compound, space group, functional, energy separation to the next conduction band of the same spin [eV]
rhombohedral K2RbVCl6, "R3, #146", ML-r²SCAN+U, 1.40
C18H8CuF4P2O4, P-1, ML-r²SCAN+rVV10, 0.46
rhombohedral Cr4O3F5, "R-3, #148", ML-r²SCAN+U, 0.07
monoclinic Sr2ScRuO6, "P21/c, #14", ML-r2SCAN, 0.37
HTlNiO3, P-1, ML-r²SCAN+U, 1.65
orthorhombic La2MnS3F2, "Pmm2, #25", ML-r2SCAN, 0.33
monoclinic MnInTeO6, "C2/c, #15", ML-r²SCAN+U, 0.16
Sr2AgNpO6, C2/m, ML-r2SCAN, 0.19
monoclinic KUTiCl6, "C2/c, #15", ML-r²SCAN+U, 0.00
triclinic Ca3EuIn2I8Cl2, "P-1, #2", ML-r²SCAN+rVV10, 0.15
hexagonal Ba5Cr3O12Cl, "P63, #173", ML-r²SCAN+U, 0.00
tetragonal BaNi(CrO4)2, "P-42m, #111", ML-r²SCAN+U, 0.03
cubic PaMn3Cr4O12, "Im-3, #204", ML-r²SCAN+U, 0.00
trigonal KTlPuCl6, "P-31c, #163", ML-r²SCAN+rVV10, 0.00
orthorhombic Fr2CrBr2O2, "Cmce, #64", ML-r²SCAN+U+rVV10, 0.01
NiHf(PO4)2, P1, ML-r²SCAN+U, 0.06
K2MgUSe4, P2/m, ML-r²SCAN+rVV10, 0.21
EuAsO2(SeO3)2, P-1, ML-r2SCAN, 0.13
tetragonal SrScMnWO6, "I-4, #82", ML-r²SCAN+U, 0.07
trigonal BaRuTeO6, "P312, #149", ML-r2SCAN, 0.04
ZnPuO4, Pnc2, ML-r2SCAN, 0.08
hexagonal LaPuBr6, "P-6, #174", ML-r²SCAN+rVV10, 0.02
triclinic C22H16CuZr10O6, "P-1, #2", ML-r²SCAN+rVV10, 0.23
orthorhombic Ba2Np2SiC3N10, "C222, #21", ML-r2SCAN, 0.03